Predictions of a model fitted to DFT (not calculations).

The (150) face of Mg4CdO5 [Cmc2_1, #36] was studied in ML-r²SCAN, where its DFT-r2SCAN adsorption energy of atomic oxygen equals 2.44 eV.

The (110) face of Hf2Ge3Si [Amm2, #38] was studied in ML-r²SCAN, where its adsorption energy of OOH calculated with the r²SCAN functional equals 2.13 eV.

Within an ML model of the study of adsorption in HSE06 (starting from r2SCAN's structures), the (100) face of Zr3SnN [Pm-3m, #221] is found to have a CO adsorption energy (HSE06) of -2.84 eV.

The (210) face of CoAuZn2 [Fm-3m, #225] was studied in ML-RPBE, where its RPBE-calculated adsorption energy E_ads for OH equals -0.13 eV.

The (100) face of ZnTiW3O12 [P2_13, #198] was studied in an ML model of the study of adsorption in HSE06 (starting from r2SCAN's structures), where its OH adsorption energy (HSE06) equals 1.74 eV.

Within ML-RPBE, the (10-10) face of V9CON7 [P-6m2, #187] is found to have an energy of chlorine adsorption with the revised Perdew–Burke–Ernzerhof (RPBE) functional of -1.85 eV.

The (11-1) face of Ca2FeTaO6 [P2_1/c, #14] was studied in an ML model of the study of adsorption in HSE06 (starting from r2SCAN's structures), where its DFT-HSE06 adsorption energy of atomic hydrogen equals -0.24 eV.

The (10-14) surface of HfScN2 [R-3m] was studied in ML-RPBE, where its energy of hydrogen adsorption with the revised Perdew–Burke–Ernzerhof (RPBE) functional equals -0.02 eV.

Within an ML model of the study of adsorption in HSE06 (starting from r2SCAN's structures), the (210) surface of TiGe [Pnma] is found to have a DFT-HSE06 adsorption energy of atomic hydrogen of -0.07 eV.

Within an ML model of the study of adsorption in HSE06+D4 (starting from r2SCAN's structures), the (101) face of Sn6Bi6PH5 [P4/mmm, #123] is found to have a CO adsorption energy (HSE06+D4) of -0.36 eV.

Within ML-r²SCAN, the (100) face of YIr2Ga3 [Cmcm, #63] is found to have an adsorption energy of CO calculated with the r²SCAN functional of -1.82 eV.

Within an ML model of the study of adsorption in HSE06 (starting from r2SCAN+rVV10's structures), the (10-1) face of Ba2ZrS4 [P2_1/c, #14] is found to have a DFT-HSE06 adsorption energy of atomic hydrogen of 1.16 eV.

Within ML-RPBE, the (10-14) face of CrNbH2 [R-3m, #166] is found to have an energy of hydrogen adsorption with the revised Perdew–Burke–Ernzerhof (RPBE) functional of -0.41 eV.

Within ML-RPBE, the (211) face of AcAlO3 [Pm-3m, #221] is found to have an energy of hydrogen adsorption with the revised Perdew–Burke–Ernzerhof (RPBE) functional of 1.05 eV.

The (1-12) face of LaAg6Se4S4 [P1, #1] was studied in an ML model of the study of adsorption in HSE06 (starting from r2SCAN's structures), where its CO adsorption energy (HSE06) equals -0.42 eV.

The (001) face of Ru4YAu [Cm, #8] was studied in ML-BEEF-vdW, on RPBE's structures, where its BEEF-vdW adsorption energy of OOH equals 2.72 eV.

The (0001) face of Co2AlBe2 [P-3m1, #164] was studied in an ML model of the study of adsorption in HSE06 (starting from r2SCAN+rVV10's structures), where its DFT-HSE06 adsorption energy of atomic sulfur equals -1.78 eV.

The (01-15) face of Sc10Ti7MoN11 [R-3m, #166] was studied in an ML model of the study of adsorption in HSE06 (starting from r2SCAN's structures), where its DFT-HSE06 adsorption energy of atomic hydrogen equals -1.40 eV.

Within an ML model of the study of adsorption in HSE06 (starting from r2SCAN's structures), the (0001) face of Sc2Ni17 [R-3m, #166] is found to have a DFT-HSE06 adsorption energy of atomic hydrogen of -0.85 eV.

Within ML-RPBE, the (0001) surface of Cs2Ir2In [R-3m] is found to have an energy of hydrogen adsorption with the revised Perdew–Burke–Ernzerhof (RPBE) functional of -0.05 eV.

The (110) face of YNiC2 [P4/nmm, #129] was studied in an ML model of the study of adsorption in HSE06+D4 (starting from r2SCAN's structures), where its CO adsorption energy (HSE06+D4) equals -1.94 eV.

The (001) face of Y4PdPS2 [P2/m, #10] was studied in an ML model of the study of adsorption in HSE06 (starting from r2SCAN's structures), where its DFT-HSE06 adsorption energy of atomic sulfur equals -2.78 eV.

Within ML-RPBE, the (212) surface of TcSi24O47 [P1] is found to have an energy of hydrogen adsorption with the revised Perdew–Burke–Ernzerhof (RPBE) functional of -0.90 eV.

The (10-11) face of TaAs [P6_3/mmc, #194] was studied in ML-RPBE, where its energy of hydrogen adsorption with the revised Perdew–Burke–Ernzerhof (RPBE) functional equals -0.72 eV.

Within an ML model of the study of adsorption in HSE06 (starting from r2SCAN's structures), the (01-11) face of Ni2Ga3 [P-3m1, #164] is found to have a CO adsorption energy (HSE06) of -1.40 eV.

The (011) face of MgMoBr4F4 [P-1, #2] was studied in an ML model of the study of adsorption in HSE06 (starting from r2SCAN+rVV10's structures), where its CO adsorption energy (HSE06) equals -0.20 eV.

Within ML-r²SCAN, the (100) face of Ti4RuGe [Cmc2_1, #36] is found to have an adsorption energy of OOH calculated with the r²SCAN functional of 1.31 eV.

The (001) face of PdPt5GaAl [P4/mmm, #123] was studied in ML-RPBE, where its energy of hydrogen adsorption with the revised Perdew–Burke–Ernzerhof (RPBE) functional equals -0.29 eV.

Within ML-RPBE, the (110) face of Fe3B [I-4, #82] is found to have an energy of hydrogen adsorption with the revised Perdew–Burke–Ernzerhof (RPBE) functional of -0.35 eV.

Within an ML model of the study of adsorption in HSE06 (starting from r2SCAN's structures), the (112) surface of YPtGa3 [I4mm] is found to have a DFT-HSE06 adsorption energy of atomic fluorine of -1.41 eV.

Within ML-BEEF-vdW, on RPBE's structures, the (001) face of MgZnS2 [Cm, #8] is found to have an E_ads(H) from BEEF-vdW of 1.70 eV.

The (0001) surface of Ca3Au2Cu3 [P63/mcm] was studied in ML-r²SCAN, where its DFT-r2SCAN adsorption energy of atomic chlorine equals -2.74 eV.